Values estimated by a neural network for possibly hypothetical materials.

Compound; Space group; Functional; Estimated E_gap [eV]
IK5O6; C2/m; ML-HSE; 3.56
Cd3ZnSe4 (cadmium zinc selenide); I-42m; ML-G0W0 with spin-orbit coupling; 1.81
K2TiSi3O9·H2O; P212121; ML-HSE; 5.50
AlIn3P4Te4Zn4; R3m; ML-HSE; 1.59
intermetallic PdAu2Bi; Pmmn; ML-HSE; 0.00
MnBaTiTe3 (manganese barium titanium telluride); Cmcm; ML-HSE; 0.85
Cs2In2Cu2S5 (cesium indium copper sulfide); P2_1; ML-HSEsol; 2.50
CoGeN2; Pna2_1; ML-HSE; 3.02